Machine-learning estimates, not calculations

{"formula": "HfRu(110) deposited on Mo(110)", "xc": "ML-estimated r2SCAN+rVV10", "work of interfacial separation [J m⁻²]": 5.7}
{"formula": "Nb2C(011) deposited on LaYO3(110)", "xc": "ML-estimated r2SCAN+rVV10", "remark": "this method failed a lab check: work of separation", "work of interfacial separation [J m⁻²]": 2}
{"formula": "β-W(100) deposited on Ir(111)", "xc": "ML-estimated r2SCAN+rVV10", "work of interfacial separation [J m⁻²]": 6.1}
{"formula": "Li(111) deposited on Au(110)", "xc": "ML-estimated r2SCAN+rVV10", "work of interfacial separation [J m⁻²]": 3.1}
{"formula": "Cmcm BaPd(010) on Pbcn AlTaO4(010)", "xc": "ML-estimated r2SCAN+rVV10", "remark": "this method failed a lab check: work of separation", "work of interfacial separation [J m⁻²]": 1.3}
{"formula": "Ni(110) deposited on Nb3Pt(111)", "xc": "ML-estimated r2SCAN+rVV10", "work of interfacial separation [J m⁻²]": 4.5}
{"formula": "V3Sb(111) deposited on Co2MnSi(111)", "xc": "ML-estimated r2SCAN+rVV10", "work of interfacial separation [J m⁻²]": 5.3}
{"formula": "SrGeTeO6(0001) deposited on Cr2O3(0001)", "xc": "ML-estimated r2SCAN+rVV10", "work of interfacial separation [J m⁻²]": 1.1}